# Properties predicted by machine learning for real and hypothetical materials (not first-principles results)

| crystal | symmetry | system | method | remark | result |
|---|---|---|---|---|---|
| orthorhombic InLiTe2 | #31 | evaluated at temperature T = 300 K | ML-DFT-r2SCAN | - | k_L (no isotope scattering) 3.7 W/(m·K) |
| tetragonal Hf2O2Sb | #139 | - | ML-DFT-PBEsol | - | K_0 163 GPa |
| P-3m1 HfS2(0001) on C2/m HgCdO2(100) | - | - | ML-r2SCAN+rVV10 with HSE06 band edges | - | valence band step from the substrate to the film -0.18 eV |
| amorphous Si20As7Te35Se38 (at.%) | - | - | ML-r2SCAN+D3 | a learned potential made the glass | predicted band gap E_g excluding band-tail states 1.49 eV |
| RuO2 (100) deposited on MgCN2 (01-12) | - | - | ML-r2SCAN+rVV10 with HSE06 band edges | this method failed a lab check | E_c − E_F at the interface 3.73 eV |
| Pm-3m TmTl(111) on P21/c ZrO2(110), fit 2 | - | - | ML-r2SCAN+rVV10 with HSE06 band edges | this method failed a lab check; 4f levels left out | E_c − E_F at the interface 0.58 eV |
| tetragonal B2C2Ca | #140 | antisite carbon on the boron sublattice | ML-r2SCAN with HSE06 band edges | further charges may be stable | (+/0) level relative to the valence band maximum 0.93 eV |
| tetragonal Ba4Nd2O9Sr2 | #118 | - | ML-DFT-r2SCAN | - | CBM effective mass 0.68 mₑ |
| rhombohedral Cs3F8KRb4 | #166 | neutral vacant potassium site, at the K-rich extreme | ML-DFT-r2SCAN | - | E_f 6.41 eV |
| K2MgTlBSe4 | P21 | - | ML-DFT-HSE06 | - | ε_inf 4.50 |
| BaZn(BO3)F | P-6 | N on O's site | ML-r2SCAN with HSE06 band edges | further charges may be stable | (+/0) level relative to the valence band maximum 0.61 eV |
| Si0.46875Ge0.53125/MgS heterostructure grown on GaAs(110) | - | - | ML-HSE06 + SOC | this method failed a lab check | conduction band step from the first layer to the second layer 0.54 eV |
| amorphous Zn0.7Ti0.3O1.3 on 4H-SiC | - | - | ML-r2SCAN with hybrid band edges | a learned potential made the glass; this method failed a lab check | conduction band step from the semiconductor to the insulator -0.58 eV |
| YAg (110) on Co2FeAl (110) | - | - | ML-r2SCAN+rVV10 | this method failed a lab check | work per unit area to separate the interface into two free surfaces 3.08 J m-2 |
| Li2BaSrAsP | P3m1 | - | ML-DFT-r2SCAN | - | ε_inf 7.49 |
| hexagonal CdSe (10-10) grown on LaP (100) | - | - | ML-r2SCAN+rVV10 with HSE06 band edges | - | valence band step from the substrate to the film -0.98 eV |
| AuCu/3C-SiC (110) | - | - | ML-DFT-r2SCAN | - | interfacial energy γ 2.08 J m-2 |
| hexagonal Al3Ba2Rh | #194 | - | ML-DFT-r2SCAN | - | predicted band gap 0.00 eV |
| 1L-BiOCl/Cu (100) interface | - | - | ML-r2SCAN+rVV10 | - | unrelaxed interfacial cleavage energy 0.47 J m-2 |
| Cs2ErScTe4 | I-4 | - | ML-PBE0 | - | enthalpy of formation -1.41 eV atom⁻¹ |
| monoclinic C4S6 | #14 | cobalt dopant on a carbon site | an ML model of the study of a defect (r2SCAN+rVV10, against HSE06's band edges) | further charges may be stable | defect formation energy at mid-gap under the most favorable growth conditions 1.96 eV |
| Nb4O5 (100) on cubic ZnS (110), fit 2 | - | - | ML-r2SCAN+rVV10 | this method failed a lab check | work per unit area to separate the interface into two free surfaces 1.74 J m-2 |
| triclinic Br2C7F18N4OPdS | #2 | - | ML-r2SCAN+rVV10 | - | m_h* 14.3 mₑ |
| monoclinic As4CrMn3O16 | #6 | - | ML-r2SCAN+U | - | enthalpy of formation -1.70 eV atom⁻¹ |